Machine-learning estimates, not calculations

The K-on-Hf substitution next to the Zr-on-Hf substitution in monoclinic HfO2 [P21/c] was studied in ML-predicted HSE06, where its pair binding energy (K_Hf(0) + Zr_Hf(0) → K_Hf–Zr_Hf(0)) equals 0.02 eV.
Within estimated HSE06, the K_C-F_i complex in 4H-SiC is found to have a binding energy of the complex formed via K_C(0) + F_i(-1) → K_C–F_i(-1) of 1.78 eV.